Na6O7Ti2 in P2/c, monoclinic by ML-r2SCANh -> static dielectric constant 7.5
(10-1)-oriented Ga2HN5Sr2Y2 surface in P-1, triclinic by ML-r2SCAN -> surface energy 0.89 J m⁻²
Fm-3m Cs2SnCl6(100)/Pm-3m K3AuO(100), fit 2 by ML-r2SCAN+rVV10 (remark: this method failed a lab check) -> ideal work of separation (W_sep) 0.23 J m⁻²
Fe3Rh5 in Cmmm, (221) surface by ML-RPBE -> DFT-RPBE CH3 adsorption energy 0.72 eV
ScCuSi in P63/mmc by ML-r2SCAN -> bulk modulus B 114 GPa
FeNiPt6 in P4/mmm, tetragonal by ML-r2SCAN -> ω_p 5.62 eV
Ni(111) on Al2SiO5(001) (andalusite structure) by ML-r2SCAN+rVV10 with HSE06 band edges -> n-SBH 3.72 eV
Ba2CaNpS6 in P21/c by ML-HSE06 -> estimated E_g 2.06 eV
(001)-oriented C8Mo7 surface in Pm, monoclinic by ML-r2SCAN -> work function Φ 4.63 eV
Cd3Na2O5Se10 in Pn-3, cubic by ML-HSE06 with spin-orbit coupling where it matters, over all directions -> average electron effective mass 1.31 mₑ
VNi3 on a Ge(001) substrate by ML-r2SCAN -> interfacial energy per unit area (γ_int) 0.74 J m⁻²
amorphous SiO2/HfO2 with an oxide layer of 50% Mo and 50% Po by ML-r2SCAN (remark: a learned potential made the glass; this method failed a lab check; the HfO2 is largely crystalline) -> ΔVt -0.794 V
CoP3 in Im-3, interstitial H, in the growth that favours it most by ML-r2SCAN with HSE06 band edges (remark: further charges may be stable) -> formation energy for E_F in the middle of the band gap 1.68 eV
AuCuS4Sc2 in Pmc2_1, orthorhombic by ML-r2SCAN -> bulk modulus B 78 GPa
(001)-oriented C6Ga2Mg4Mo6Zr3 surface in C2/m, monoclinic by ML-RPBE -> DFT-RPBE OH adsorption energy -1.31 eV
Ba2NpRhSe6 in C2/m, monoclinic by ML-r2SCAN -> effective mass (holes) 1.93 mₑ
CsF6PbTl in P312, trigonal by ML-r2SCAN (remark: without LO-TO splitting) -> highest Γ-point phonon frequency 431 cm-1
GeHf2O6 in P-31c, trigonal by ML-r2SCAN -> formation energy per atom -3.02 eV/atom
amorphous Zr70Sr24P6 oxide by ML-r2SCAN (remark: a learned potential made the glass) -> DC dielectric constant 18.6
CrSi3–HfO2 interface, interfacial oxygen 4.5 nm⁻² by ML-r2SCAN (remark: a learned potential made the glass) -> work per unit area to separate the interface without relaxation 2.90 J m⁻²
C2GeN2NbZr4 in P-6m2, hexagonal by ML-r2SCAN -> bulk modulus B 216 GPa
O18Sr6Ti3U2 in Immm, orthorhombic by ML-r2SCAN -> shear modulus μ 74 GPa
a-ZrO2–La2O3 (71.8 mol% ZrO2, 28.2 mol% La2O3) by ML-r2SCAN+rVV10 (remark: a learned potential made the glass) -> density ρ 5.83 g/cm³
GaPtZn in P2_1/m, monoclinic by ML-r2SCAN -> bulk modulus B 137 GPa